Within ML-r²SCAN+U and HSE06, orthorhombic CaCe2O4 [Pnma] is found to have an ε∞ of 4.04.